Q: What does ML-r²SCAN give for Sc3RhGa2 (P4/mmm, tetragonal)?
A: The Debye velocity is 3.0 km/s.

Q: What does ML-r²SCAN give for Sc6PSe5 (C2/m, monoclinic)?
A: The Debye velocity is 3.6 km/s.

Task: estimate the ML-r²SCAN result for Rb2Ce(PO4)2 (I4_1/amd, tetragonal).
Answer: Debye velocity 2.9 km/s

Task: estimate the ML-r²SCAN result for Ag4Ga5Al (P2/m).
Answer: Debye velocity 1.8 km/s

Q: What does ML-r²SCAN give for Ti5W4Cr (P4/mmm, tetragonal)?
A: The Debye velocity is 2.2 km/s.

Task: estimate the ML-r²SCAN result for Mn6Fe7Si (P2_1/c, monoclinic).
Answer: Debye velocity 3.5 km/s

Task: estimate the ML-r²SCAN result for Zn4InNbO8 (Cmmm, orthorhombic).
Answer: Debye velocity 3.5 km/s

Task: estimate the ML-r²SCAN result for Ca4Au (Fm-3c, cubic).
Answer: Debye velocity 2.0 km/s

Q: What does ML-r2SCAN+U give for NaCu3O4 (Pm-3n, cubic)?
A: The Debye velocity is 3.6 km/s.

Q: What does ML-r²SCAN give for HfIr4Au (Cmmm, orthorhombic)?
A: The Debye velocity is 2.9 km/s.

Q: What does ML-r²SCAN give for BaMn2Ga6 (P4/mmm)?
A: The Debye velocity is 2.6 km/s.

Task: estimate the ML-r²SCAN result for NiGa2O4 (nickel gallate) (Cm, monoclinic).
Answer: Debye velocity 4.1 km/s

Q: What does ML-r2SCAN+U+rVV10 give for Cu3CrTe8 (C2/m, monoclinic)?
A: The Debye velocity is 1.9 km/s.

Q: What does ML-r²SCAN give for Sc8As3Pt4AuSe12 (P3m1, trigonal)?
A: The Debye velocity is 2.2 km/s.

Task: estimate the ML-r²SCAN result for Nb2Zn9Mg3 (P-3m1, trigonal).
Answer: Debye velocity 3.2 km/s

Q: What does ML-r²SCAN give for Zr8InFe8Pd8Ru7 (Pmmm)?
A: The Debye velocity is 3.2 km/s.

Task: estimate the ML-r²SCAN result for Zr5Al3C2 (Cmcm, orthorhombic).
Answer: Debye velocity 4.5 km/s

Task: estimate the ML-r²SCAN result for CaHf2N (P63/mmc).
Answer: Debye velocity 2.9 km/s

Task: estimate the ML-r²SCAN result for SrYZn4In2 (R-3m, rhombohedral).
Answer: Debye velocity 2.5 km/s

Task: estimate the ML-r²SCAN result for Zr2Nb2AlCoIr (F-43m, cubic).
Answer: Debye velocity 3.1 km/s

Task: estimate the ML-r²SCAN result for CoNi2CI (P4/mmm, tetragonal).
Answer: Debye velocity 2.7 km/s

Q: What does ML-r2SCAN+U give for NiAl2O5 (P-1, triclinic)?
A: The Debye velocity is 6.1 km/s.

Q: What does ML-r²SCAN give for MgNi3Pt3W (R3m)?
A: The Debye velocity is 2.8 km/s.

Q: What does ML-r²SCAN give for MgZr2NiCu2Al3 (Amm2, orthorhombic)?
A: The Debye velocity is 3.8 km/s.